Machine-learning estimates, not calculations

We ran ML-estimated HSE06 on a nearest-neighbor pair of a Li_i interstitial and zirconium in place of one boron atom in c-BAs and found that its binding energy of the 0 complex is 0.31 eV.

We ran ML-predicted HSE06 on the nearest-neighbour configuration of a single Li atom replacing Be and S substituting for O in wurtzite BeO and found that its binding energy with the Fermi level at mid-gap is 0.03 eV.